ML-r²SCAN predicts that Mn5Ge (space group Cmmm) has a mean ε2 over 800–2500 nm (interband only, no Drude term) of 32.5.
ML-r²SCAN gives LaAuGe3 (space group I4mm) a mean ε2 over 800–2500 nm (interband only, no Drude term) of 35.9.
ML-r²SCAN predicts that Sc2SrAl2Si2 (space group Immm) has a mean ε2 over 800–2500 nm (interband only, no Drude term) of 18.7.
ML-r²SCAN predicts that Pd2ZnMg (space group I212121) has a mean ε2 over 800–2500 nm (interband only, no Drude term) of 21.0.